{"compound": "VAsAl", "space_group": "P4₂/mmc", "method": "ML-r2SCAN", "volume-specific absorption cross-section σ_abs/V of a small sphere in H₂O (700–1350 nm) [μm²/μm³]": 4.87}